# Values estimated by a neural network for possibly hypothetical materials (not first-principles results)

ML-r2SCAN+U shifted to the HSE06 gap run on LaO7Pa2 in P2_1/m, No. 11 finished: direct absorption edge (α = 10 μm⁻¹) = 2.26 eV
ML-r2SCAN shifted to the HSE06 gap run on Li3FeH2O2 in P21 finished: direct absorption edge (α = 10 μm⁻¹) = 3.95 eV
ML-r2SCAN shifted to the HSE06 gap run on Cs2KTlF6 in C2/m finished: direct absorption edge (α = 10 μm⁻¹) = 6.58 eV
ML-r2SCAN+rVV10 shifted to the HSE06 gap run on P2H12C9I2O9F4 in P-1, No. 2 finished: direct absorption edge (α = 10 μm⁻¹) = 4.68 eV
ML-r2SCAN+U shifted to the HSE06 gap run on BaCoGaO4 in P-1, No. 2 finished: direct absorption edge (α = 10 μm⁻¹) = 3.89 eV
ML-r2SCAN+rVV10 shifted to the HSE06 gap run on CdMg3Se4 in P-43m, No. 215 finished: direct absorption edge (α = 10 μm⁻¹) = 4.06 eV
ML-r2SCAN shifted to the HSE06 gap + spin-orbit coupling run on AuBr2Li in R-3m, No. 166 finished: direct absorption edge (α = 10 μm⁻¹) = 4.66 eV
ML-r2SCAN shifted to the HSE06 gap run on In5O24Y11 in P1, No. 1 finished: direct absorption edge (α = 10 μm⁻¹) = 5.31 eV
ML-r2SCAN shifted to the HSE06 gap run on CsCd4CoSiS8 in P-3m1 finished: direct absorption edge (α = 10 μm⁻¹) = 3.11 eV
ML-r2SCAN shifted to the HSE06 gap run on Au2LiCr2S6 in C2/m finished: direct absorption edge (α = 10 μm⁻¹) = 1.95 eV
ML-r2SCAN+rVV10 shifted to the HSE06 gap run on K2Li2Te4U in C2/m, No. 12 finished: direct absorption edge (α = 10 μm⁻¹) = 2.61 eV
ML-r2SCAN shifted to the HSE06 gap run on AgGeInS3 in Cmcm, No. 63 finished: direct absorption edge (α = 10 μm⁻¹) = 2.46 eV
ML-r2SCAN shifted to the HSE06 gap run on FeNiO7TaV in Cmcm, No. 63 finished: direct absorption edge (α = 10 μm⁻¹) = 3.22 eV
ML-r2SCAN+U shifted to the HSE06 gap run on F11LaW2 in Ibam, No. 72 finished: direct absorption edge (α = 10 μm⁻¹) = 5.22 eV
ML-r2SCAN shifted to the HSE06 gap run on Be2CaO8P2 in P-3m1, No. 164 finished: direct absorption edge (α = 10 μm⁻¹) = 9.07 eV
ML-r2SCAN+U shifted to the HSE06 gap run on CoLaO3 in Pnma, No. 62 finished: direct absorption edge (α = 10 μm⁻¹) = 2.84 eV
ML-r2SCAN shifted to the HSE06 gap run on Cd2HfO6Zr in Pnma, No. 62 finished: direct absorption edge (α = 10 μm⁻¹) = 5.04 eV
ML-r2SCAN+rVV10 shifted to the HSE06 gap run on F12NiP2 in P-4m2, No. 115 finished: direct absorption edge (α = 10 μm⁻¹) = 8.29 eV
ML-r2SCAN+U shifted to the HSE06 gap run on Ag12F21Mg3O2V2 in P4/mnc, No. 128 finished: direct absorption edge (α = 10 μm⁻¹) = 3.92 eV
ML-r2SCAN shifted to the HSE06 gap run on CaFPZn in P4/nmm, No. 129 finished: direct absorption edge (α = 10 μm⁻¹) = 3.62 eV
ML-r2SCAN+rVV10 shifted to the HSE06 gap run on Br3Hg2Po in P2_1/c, No. 14 finished: direct absorption edge (α = 10 μm⁻¹) = 2.73 eV
ML-r2SCAN+rVV10 shifted to the HSE06 gap run on BrTeY in Pmmn, No. 59 finished: direct absorption edge (α = 10 μm⁻¹) = 3.09 eV
ML-r2SCAN shifted to the HSE06 gap + spin-orbit coupling run on O2SiTe2Th in C2, No. 5 finished: direct absorption edge (α = 10 μm⁻¹) = 2.57 eV
ML-r2SCAN+rVV10 shifted to the HSE06 gap run on AgSbSnTe3 in P2_1/m, No. 11 finished: direct absorption edge (α = 10 μm⁻¹) = 1.15 eV